* C5H16N2O10Te2V2 [#14]: ML-r2SCAN+U and HSE06 clamped-ion dielectric permittivity ε(∞) 3.18
* HgSiN2 [I-42d], (101) surface: ML-DFT (PBEsol) valence band maximum below the vacuum level 5.34 eV
* CaNa2O4 [Pbcn]: ML-HSE06 hybrid DFT estimated energy gap 4.69 eV
* Pa6TiAl7C10 [#164]: ML-DFT-LDA heat of formation -0.41 eV atom⁻¹
* Na(110) on a KBr(110) substrate: ML-r2SCAN+rVV10 (remark: this method failed a lab check) work of separation 0.23 J/m^2
* amorphous Ta80La11B9 oxide: ML-r2SCAN+rVV10 (remark: a learned potential made the glass) energy of formation -3.07 eV atom⁻¹
* Cu(111) on a WB(112) substrate: ML-r2SCAN+rVV10 (remark: this method failed a lab check) work of separation 3.53 J/m^2
* Rb2Cu2Sb2Te4O [#2], (0 0 1) face, from the bulk band edges: ML-HSE06 hybrid DFT valence band maximum below the vacuum level 4.10 eV